Surrogate-model predictions for materials that may not exist (not first-principles results).

We ran ML-r²SCAN+rVV10 on LuNiSb (110) [F-43m] on BiTi8O7 (010) [Cmmm] (remark: this method failed a lab check) and found that its work per unit area to separate the interface into two free surfaces is 1.76 J m⁻². When LaSF (001) [P4/nmm] on Co (0001) [P6_3/mmc], coincidence cell 3 is calculated with ML-r²SCAN+rVV10 (remark: this method failed a lab check), the work per unit area to separate the interface into two free surfaces is 1.74 J m⁻². When Y2O3 (110) [Ia-3] on GaS (0001) [P6_3/mmc] is calculated with ML-r²SCAN+rVV10 (remark: this method failed a lab check), the work per unit area to separate the interface into two free surfaces is 0.36 J m⁻². We ran ML-r²SCAN+rVV10 on Fm-3m NaCl(100) on P42/mnm GeO2(110), fit 2 (remark: this method failed a lab check) and found that its work per unit area to separate the interface into two free surfaces is 0.42 J m⁻². When GdVO4 (110) [I4_1/amd] on Si (110) [Fd-3m], coincidence cell 2 is calculated with ML-r²SCAN+rVV10 (remark: this method failed a lab check), the work per unit area to separate the interface into two free surfaces is 1.37 J m⁻². When NbN (100) [Fm-3m] on GaF3 (01-12) [R-3c] is calculated with ML-r²SCAN+rVV10 (remark: this method failed a lab check), the work per unit area to separate the interface into two free surfaces is 1.28 J m⁻². We ran ML-r²SCAN+rVV10 on InN (10-10) [P6_3mc] on AuI (001) [P4_2/ncm] (remark: this method failed a lab check) and found that its work per unit area to separate the interface into two free surfaces is 0.36 J m⁻². We ran ML-r²SCAN+rVV10 on AgAuF4 (100) [I4/mcm] on SrZrO3 (100) [Pm-3m], coincidence cell 3 (remark: this method failed a lab check) and found that its work per unit area to separate the interface into two free surfaces is 1.31 J m⁻². When Ge2Sb2Te5 (0001) [P-3m1] on Ti2AlC (0001) [P6_3/mmc] is calculated with ML-r²SCAN+rVV10 (remark: this method failed a lab check), the work per unit area to separate the interface into two free surfaces is 2.49 J m⁻². When P-6m2 InSe(0001) on F-43m ZnSe(100) is calculated with ML-r²SCAN+rVV10 (remark: this method failed a lab check), the work per unit area to separate the interface into two free surfaces is 0.31 J m⁻². We ran ML-r²SCAN+rVV10 on F-43m CdS(110) on P63mc AlN(10-10) (remark: this method failed a lab check) and found that its work per unit area to separate the interface into two free surfaces is 1.15 J m⁻². We ran ML-r²SCAN+rVV10 on Ar (110) [Fm-3m] on Si (110) [Fd-3m], coincidence cell 2 (remark: this method failed a lab check) and found that its work per unit area to separate the interface into two free surfaces is 0.12 J m⁻². When ZnF2 (100) [P4_2/mnm] on MoSe2 (0001) [P6_3/mmc] is calculated with ML-r²SCAN+rVV10 (remark: this method failed a lab check), the work per unit area to separate the interface into two free surfaces is 0.25 J m⁻². When As2Te3 (001) [C2/m] on Al2O3 (11-23) [R-3c] is calculated with ML-r²SCAN+rVV10 (remark: this method failed a lab check), the work per unit area to separate the interface into two free surfaces is 0.57 J m⁻². We ran ML-r²SCAN+rVV10 on In (001) [I4/mmm] on BaGeO3 (001) [P2_12_12_1] (remark: this method failed a lab check) and found that its work per unit area to separate the interface into two free surfaces is 0.47 J m⁻². When Pnma PtSi(011) on I41/amd ScPO4(100) is calculated with ML-r²SCAN+rVV10 (remark: this method failed a lab check), the work per unit area to separate the interface into two free surfaces is 0.77 J m⁻².